{"formula": "Tl (0001)/rock salt-type HfC (110) interface", "xc": "ML-r2SCAN+rVV10", "remark": "this method failed a lab check", "work of interfacial separation per unit area [J/m²]": 2.1}
{"formula": "R3̄c Al₆Ge₅ (112̄0) covered by Pnma GeSe (001)", "xc": "ML-r2SCAN+rVV10 with HSE06 band edges", "valence band offset (film relative to the substrate) [eV]": -0.3}
{"formula": "monoclinic Sc₂CuNi₇P₄", "sg": "Pc", "xc": "ML-r2SCAN", "electron-phonon resistivity at 300 K [μΩ·cm]": 64}
{"formula": "Pm3̄m KZnF₃ (100) covered by Fm3̄m BaF₂ (110)", "xc": "ML-r2SCAN+rVV10 with HSE06 band edges", "valence band offset (film relative to the substrate) [eV]": -1.3}
{"formula": "rhombohedral TiRh₂Zn", "sg": "R3̄c", "xc": "ML-r2SCAN", "modulus of rigidity (G) [GPa]": 91}
{"formula": "amorphous Co₇₂Si₁₀B₈P₁₀ (at.%)", "xc": "ML-r2SCAN", "remark": "a learned potential made the glass; the modulus is about 15% above a fully relaxed glass's", "Young's modulus E [GPa]": 173}
{"formula": "Pmn2₁ Ag₃PSe₄ (010) contacted by Im3̄m Nb (110)", "xc": "ML-r2SCAN+rVV10 with HSE06 band edges", "remark": "this method failed a lab check", "electron Schottky barrier [eV]": 0.8}
{"formula": "Gd2Zn2O5", "sg": "C2221", "xc": "ML-r2SCANh", "remark": "without LO-TO splitting", "highest phonon wavenumber at q = 0 (without LO–TO splitting) [cm^-1]": 642}
{"formula": "Pt (111)/fluorite-type PbF₂ (110) interface", "xc": "ML-r2SCAN+rVV10", "remark": "this method failed a lab check", "work of interfacial separation per unit area [J/m²]": 0.7}
{"formula": "Cm B4C(010) on P4/nmm BaHBr(001)", "xc": "ML-r2SCAN+rVV10 with HSE06 band edges", "valence band offset (film relative to the substrate) [eV]": 0.6}
{"formula": "junction between Na₀.₅K₀.₅TaO₃ and Ba₀.₅Pb₀.₅Hf₀.₂₅Ti₀.₇₅O₃, strained to PbSnO₃ (001)", "xc": "an ML model of a dielectric-dependent hybrid + spin-orbit coupling", "remark": "this method failed a lab check", "conduction band offset (second layer relative to the first layer) [eV]": -0.4}
{"formula": "orthorhombic Hf₂Ti₈Ag₁₃Te₁₇", "sg": "Cmm2", "xc": "ML-r2SCAN+rVV10", "estimated energy gap [eV]": 0.0}
{"formula": "amorphous Ga32Ge26Co26Sn16 oxide", "xc": "ML-r2SCAN+rVV10", "remark": "a learned potential made the glass", "material density [g/cm³]": 5.3}
{"formula": "Im3̄m W (100)/Pm3̄m YZn (111) interface", "xc": "ML-r2SCAN+rVV10", "remark": "this method failed a lab check", "interface separation energy [J/m²]": 4.1}
{"formula": "monoclinic LuAu₃O₆", "sg": "C2/m", "case": "Cl_O center", "xc": "an ML model of the study of a defect (r2SCAN, against HSE06's band edges)", "remark": "further charges may be stable", "mid-gap defect formation energy in the most favourable chemical-potential limit [eV]": 2.3}
{"formula": "monoclinic Ba₃Nb₃₂TeO₅₆", "sg": "Pm", "xc": "ML-r2SCAN", "estimated energy gap [eV]": 0.2}